Estimated by a model fitted to DFT

surrogate r2SCAN+rVV10 gives the HfO2 (001) (tetragonal zirconia type)–CuAu (101) interface (remark: this method failed a lab check: a work of adhesion's change between two substrates) an interfacial work of separation of 0.85 J/m². surrogate r2SCAN+rVV10 predicts that Ni3B (010) grown on Pd (111) has an interfacial work of separation of 4.17 J/m². surrogate r2SCAN+rVV10 gives Gd2BiO2 (103) grown on Lu (0001) an interfacial work of separation of 2.38 J/m². surrogate r2SCAN+rVV10 gives Hf3Te2 (001) grown on Si (110) (remark: this method failed a lab check: work of separation) an interfacial work of separation of 0.59 J/m². surrogate r2SCAN+rVV10 predicts that LiPd (0001) grown on Nb3Sn (100) has an interfacial work of separation of 3.39 J/m². surrogate r2SCAN+rVV10 gives ScAs (100) grown on ε-GaSe (0001) (remark: this method failed a lab check: work of separation) an interfacial work of separation of 0.27 J/m². surrogate r2SCAN+rVV10 gives hexagonal NbN (10-10) grown on TaSb2 (20-1) an interfacial work of separation of 1.07 J/m². surrogate r2SCAN+rVV10 predicts that TiSi2 (010) (Fddd) grown on ilmenite-type CaSnO3 (01-12) (remark: this method failed a lab check: work of separation) has an interfacial work of separation of 1.81 J/m². surrogate r2SCAN+rVV10 gives P4mm BaTiO3(210) on P-4m2 AlInAs2(100) [zincblende (110)] an interfacial work of separation of 1.05 J/m². surrogate r2SCAN+rVV10 predicts that Rb2S5 (001) grown on CaIr2P2 (10-10) has an interfacial work of separation of 1.49 J/m². surrogate r2SCAN+rVV10 predicts that tetragonal YSi2 (001) grown on InGaSb2 (001) [zincblende (100)] (remark: this method failed a lab check: work of separation) has an interfacial work of separation of 0.94 J/m². surrogate r2SCAN+rVV10 predicts that TaGe2 (0001) grown on TiSi2 (010) (Cmcm) has an interfacial work of separation of 3.45 J/m². surrogate r2SCAN+rVV10 predicts that the rutile-type SnO2 (110)–Ca (111) interface (remark: this method failed a lab check: a work of adhesion's change between two substrates) has an interfacial work of separation of 3.24 J/m². surrogate r2SCAN+rVV10 gives Ta2Si (101) grown on PtSn2 (111) an interfacial work of separation of 2.43 J/m². surrogate r2SCAN+rVV10 predicts that the FeB-type TiSi (210)–Mg (0001) interface (remark: this method has passed no lab check, and failed one on pairs that react) has an interfacial work of separation of 1.65 J/m². surrogate r2SCAN+rVV10 gives TiRu (111) grown on V3Si (111) an interfacial work of separation of 4.85 J/m². surrogate r2SCAN+rVV10 gives Pnma Pd3B(001) on F-43m ScNiBi(110) (remark: this method failed a lab check: work of separation) an interfacial work of separation of 2.57 J/m². surrogate r2SCAN+rVV10 gives Pnnm PtGe2(110) on P4/nmm LaOF(101) (remark: this method failed a lab check: work of separation) an interfacial work of separation of 0.79 J/m². surrogate r2SCAN+rVV10 gives Sr (10-10) grown on Hf3Al3C5 (0001) an interfacial work of separation of 1.59 J/m². surrogate r2SCAN+rVV10 predicts that P63/mmc Mg(10-10) on I4/mmm TiGa3(001) has an interfacial work of separation of 2.03 J/m². surrogate r2SCAN+rVV10 predicts that VNi3 (101) grown on InS (100) (remark: this method failed a lab check: work of separation) has an interfacial work of separation of 2.86 J/m². surrogate r2SCAN+rVV10 predicts that I-42d AgInSe2(101) on I4/mcm KInTe2(211) has an interfacial work of separation of 0.47 J/m². surrogate r2SCAN+rVV10 predicts that NdMg2 (111) grown on Cu3Au (111) has an interfacial work of separation of 2.42 J/m². surrogate r2SCAN+rVV10 gives the orthorhombic perovskite-type SrSnO3 (001)–Zr (0001) interface (remark: this method failed a lab check: a work of adhesion's change between two substrates) an interfacial work of separation of 4.63 J/m².